Learned estimates of DFT results for materials that may not exist (not simulated directly)

We ran ML-r²SCAN on Al1 Gd3 [Pnma, no. 62] and found that its bulk modulus B_0 is 44.9 GPa.
When the TiCu/O-terminated diamond(111) interface is calculated with ML-r2SCAN with HSE06 band edges (remark: this method failed a lab check), the Schottky barrier to the conduction band is 3.18 eV.
When Ba1 Cr1 K1 S4 [P21/m, no. 11] is calculated with ML-r2SCAN+rVV10, the Drude plasma frequency is 0.92 eV.
We ran ML-r2SCAN+rVV10 on a (01-15)-oriented surface of Ir1 O1 Y1 [R-3m, no. 166] and found that its work function is 3.59 eV.
When Pnma Co2Si(001) on P-3m1 AgScSe2(10-10) is calculated with ML-r2SCAN+rVV10 with HSE06 band edges (remark: this method failed a lab check), the Schottky barrier to the conduction band is 0.72 eV.
We ran ML-r2SCAN+rVV10 on amorphous Se51Al49 oxide (remark: a learned potential made the glass) and found that its density (d) is 3.66 g/cm^3.
We ran ML-r²SCAN on Bi2 Cs1 Cu1 Hf1 [P4/nmm, no. 129] and found that its shear modulus μ is 13.1 GPa.
We ran ML-r²SCAN on Ir6 O36 Sc17 W1 [P1, no. 1] and found that its average linear thermal expansion coefficient at room temperature is 5.7 ppm/K.
When the (130) surface of KInSiS4 [Cmcm] is calculated with ML-r2SCAN+rVV10, the ionization energy is 5.80 eV.
We ran ML-r²SCAN on Ba2CaOsO6 [Fm-3m] and found that its shear modulus μ is 62 GPa.
We ran ML-r2SCAN+rVV10 on amorphous Hf60Mo34Si6 oxynitride with 18% N (remark: a learned potential made the glass) and found that its formation energy is -2.88 eV per atom.
We ran ML-r²SCAN on a-(Al2O3)0.317(SiO2)0.465(Sc2O3)0.092(MgO)0.127 (remark: a learned potential made the glass) and found that its predicted electronic band gap taking tail states into account is 4.30 eV.